PbNi₃CuFeSe₆ in I4̄m2, copper vacancy migration, path: the easiest by ML-r²SCAN on a learned potential's paths → E_mig 0.8 eV
CuZn (110)/1L-SnO by ML-r²SCAN+rVV10 → unrelaxed W_sep 0.9 J/m2
ZnSiO₃ (zinc metasilicate) in C2/c, (1 0 1̄) surface plane by ML-r2SCAN meta-GGA → E_vac − E_VBM 7.5 eV
PtRhMg₂ in P4/mmm, (1 1 2) surface plane by ML-r2SCAN meta-GGA → surface energy γ 1.8 J/m2
Mn₃Ba₂Tl₂TeO₁₂ in P3̄m1 by ML-r²SCAN+U → G 32 GPa
CsK3As2O5 in Cm by ML-HSE06 hybrid DFT → predicted band gap Eg 4.6 eV
AlPd₁₂Y₄ in Im3̄m by ML-r2SCAN meta-GGA → heat of formation -0.9 eV atom⁻¹
MgCaBaF₆ in P3̄1c by ML-r2SCAN meta-GGA → electron effective mass m* 0.6 mₑ